A fitted model's guesses for real and hypothetical materials

Crystal, Symmetry, System, Method, Remark, Result
Fe2S2Se, Cc, at 300 K, ML-r2SCAN+rVV10, -, isotopically pure lattice thermal conductivity 3.6 W/(m K)
RuC4O4, Ibam, Cl on O's site, ML-r2SCAN+rVV10 with HSE06 band edges, further charges may be stable, transition level above valence band (0/-1) 1.67 eV